TiAl3 (001) deposited on In2Se3 (10-10) | ML-r2SCAN+rVV10 with HSE06 band edges (remark: this method failed a lab check) | electron injection barrier 0.5 eV
a-(SnO2)0.54(HfO2)0.46 | ML-r2SCAN+rVV10 (remark: a learned potential made the glass) | modulus of elasticity in tension 137 GPa
InAsS4 (I-4), Cr atom occupying an In lattice site (Cr(In)) | ML-r2SCAN+rVV10 with HSE06 band edges (remark: further charges may be stable) | E(0/+1) - E_VBM 0.8 eV
InP (P63mc), P vacancy | ML-HSE (remark: further charges may be stable) | E(0/+1) - E_VBM 1.0 eV
Ba2YMnS5 (Cmc2_1), temp. 300 K | ML-r2SCAN+rVV10 | phonon thermal conductivity of the isotopically pure crystal 1.7 W m-1 K-1
In2Si2O7 (110)/Ru (0001) interface | ML-r2SCAN+rVV10 (remark: this method failed a lab check) | work of separation W_sep 2.0 J m-2
CuInTe2 (110) on top of LuNiSb (110), lattice match 3 | ML-r2SCAN+rVV10 with HSE06 band edges | valence band offset of CuInTe2 with respect to LuNiSb -0.7 eV
Pb2FeTeO6 (P-1) | ML-HSE | high-frequency dielectric constant 5.1
La3Si (Pnma) | ML-r²SCAN | E_f -0.4 eV atom⁻¹
ZrNbN(001) slab (P4/nmm) | an ML model of the study of adsorption in HSE06+D4 (starting from r2SCAN's structures) | energy of adsorption of hydrogen from D4-corrected HSE06 0.2 eV
CdS1−xSex (x = 0.625)–In0.8125Ga0.1875As0.3125P0.6875 heterointerface, pseudomorphic on InP(001) | ML-HSE06+SOC (remark: this method failed a lab check) | conduction band offset of In0.8125Ga0.1875As0.3125P0.6875 with respect to CdS0.375Se0.625 0.2 eV
Be2Ge2AsP3 (C2), Al atom occupying a Ge lattice site (Al(Ge)) | ML-r2SCAN with HSE06 band edges (remark: further charges may be stable) | E(-1/0) - E_VBM 0.0 eV
Ca2Ge3O8 (C2/m) | ML-r²SCAN | average lattice thermal conductivity κL at 300 K without isotope scattering (Boltzmann transport equation, r2SCAN) 8 W m-1 K-1
a-Sn4As69Sb27 (at.%) | ML-r2SCAN with HSE06's shift (remark: a learned potential made the glass; this method failed a lab check) | predicted Eg (Tauc) 0.5 eV
PuBeAs2 (P4/mmm) | ML-r²SCAN | modulus of rigidity (G) 41 GPa
ZrO2/TiTl interface | ML-r²SCAN (remark: a learned potential made the glass; this method failed a lab check) | metal gate effective work function 3.8 eV
W2N(10-10) slab (P6_3/mmc) | ML-RPBE | Ead of C using RPBE 1.1 eV
Cs2TiO3 (Cmcm), temp. 300 K | ML-r²SCAN | phonon thermal conductivity of the isotopically pure crystal 1.8 W m-1 K-1
Zr8Ga3C6 (P2/m) | ML-r²SCAN | modulus of rigidity (G) 105 GPa
MgWO4 (−111) (wolframite type) with a NiAl (110) overlayer | ML-r2SCAN+rVV10 (remark: this method failed a lab check) | work of separation W_sep 0.8 J m-2
Im-3m Fe(110) on Imma Zn2SnO4(001) [spinel (100)] | ML-r2SCAN+rVV10 with HSE06 band edges (remark: this method failed a lab check) | electron injection barrier 0.1 eV
As3O7(OH) (P2_1/m), (10-1) facet | ML-r2SCAN+rVV10 | γ_surf 0.4 J m-2
InxAl1−xP (x = 0.75)–InxGa1−xAs (x = 0.4375) heterointerface, pseudomorphic on In0.625Al0.375As(001) | ML-HSE06+SOC (remark: this method failed a lab check) | valence band offset of In0.75Al0.25P with respect to In0.4375Ga0.5625As -0.5 eV
Mo3S4 deposited on GaN (10-10) | ML-r2SCAN with HSE06 band edges (remark: this method failed a lab check) | electron injection barrier 1.2 eV